{"formula": "La2Mg2AsPO2", "sg": "P4mm", "xc": "ML-r2SCAN meta-GGA", "electron band mass [m0]": 0.43}
{"formula": "LiBa2AgP2", "sg": "P-6m2", "xc": "ML-r²SCAN+rVV10", "electron band mass [m0]": 0.72}
{"formula": "PrTa7O19", "sg": "C2/c", "xc": "ML-r2SCAN meta-GGA", "electron band mass [m0]": 1.34}
{"formula": "BaMg14Co2Sb10N2", "sg": "Pnma", "xc": "ML-r2SCAN meta-GGA", "electron band mass [m0]": 1.76}
{"formula": "Rb2CuNiCl6", "sg": "I4/mmm", "xc": "ML-r²SCAN+U", "electron band mass [m0]": 2.67}
{"formula": "Ni(NH3)2Cl2", "sg": "C2/m", "xc": "ML-r²SCAN+U+rVV10", "electron band mass [m0]": 6.1}
{"formula": "AgPdF4", "sg": "C2/c", "xc": "ML-r2SCAN meta-GGA", "electron band mass [m0]": 4.0}
{"formula": "K2Cd3Si2S8", "sg": "C2", "xc": "ML-r²SCAN+rVV10", "electron band mass [m0]": 0.34}
{"formula": "BeSnNP", "sg": "Cc", "xc": "ML-r2SCAN meta-GGA", "electron band mass [m0]": 0.34}
{"formula": "AlGeVO5", "sg": "Pnma", "xc": "ML-HSE06 with spin-orbit coupling where it matters, over all directions", "electron band mass [m0]": 7.9}
{"formula": "MgAl2H8", "sg": "P-3m1", "xc": "ML-r²SCAN+rVV10", "electron band mass [m0]": 0.59}
{"formula": "Na3La2PuS6", "sg": "P21", "xc": "ML-r2SCAN meta-GGA", "electron band mass [m0]": 24.4}
{"formula": "PdF4", "sg": "P212121", "xc": "ML-r2SCAN meta-GGA", "electron band mass [m0]": 6.4}
{"formula": "Ca6PtC2O12", "sg": "I-42m", "xc": "ML-r2SCAN meta-GGA", "electron band mass [m0]": 1.44}
{"formula": "CsRuClO6", "sg": "P-1", "xc": "ML-r2SCAN meta-GGA", "electron band mass [m0]": 23.3}
{"formula": "Sr2AgSb", "sg": "C2/m", "xc": "ML-r²SCAN+rVV10", "electron band mass [m0]": 0.34}
{"formula": "C22H32Tb4Al4", "sg": "P-1", "xc": "ML-r²SCAN+rVV10", "electron band mass [m0]": 2.56}
{"formula": "TlIn(BO3)2", "sg": "R-3", "xc": "ML-r2SCAN meta-GGA", "electron band mass [m0]": 0.50}
{"formula": "SnCl4·8H2O", "sg": "C2/c", "xc": "ML-r²SCAN+rVV10", "electron band mass [m0]": 0.94}
{"formula": "K2CuP4O12", "sg": "Pm", "xc": "ML-r²SCAN+U", "electron band mass [m0]": 26.0}
{"formula": "NaCd2Cl5", "sg": "Cmcm", "xc": "ML-r²SCAN+rVV10", "electron band mass [m0]": 0.42}
{"formula": "BaNb4O11", "sg": "P6322", "xc": "ML-r2SCAN meta-GGA", "electron band mass [m0]": 2.8}
{"formula": "BaAg2Se2", "sg": "Amm2", "xc": "ML-r²SCAN+rVV10", "electron band mass [m0]": 0.225}
{"formula": "NiFeSi2O6", "sg": "R3", "xc": "ML-r²SCAN+U", "electron band mass [m0]": 23.5}
{"formula": "Na4CeNp3S8", "sg": "R-3m", "xc": "ML-r2SCAN meta-GGA", "electron band mass [m0]": 0.58}
{"formula": "Rb3SBr", "sg": "R3", "xc": "ML-r2SCAN meta-GGA", "electron band mass [m0]": 0.40}
{"formula": "Ag3RhV2O8", "sg": "C2/c", "xc": "ML-r²SCAN+U", "electron band mass [m0]": 2.01}
{"formula": "SnGeTe2", "sg": "R3m", "xc": "ML-r²SCAN+rVV10", "electron band mass [m0]": 0.260}
{"formula": "KInVF6", "sg": "Imma", "xc": "ML-r²SCAN+U", "electron band mass [m0]": 0.65}
{"formula": "FrBa2IO6", "sg": "R3", "xc": "ML-r2SCAN meta-GGA", "electron band mass [m0]": 0.56}
{"formula": "Na2H2Se", "sg": "C2/c", "xc": "ML-r2SCAN meta-GGA", "electron band mass [m0]": 0.46}
{"formula": "CaLaInO4", "sg": "P21/c", "xc": "ML-r2SCAN meta-GGA", "electron band mass [m0]": 0.48}